monoclinic Li2Ge(OH)6 in P2_1/c, no. 14 (at 300 kelvin) was studied in ML-r²SCAN, where its frequency at 90% cumulative lattice thermal conductivity equals 135 cm^-1.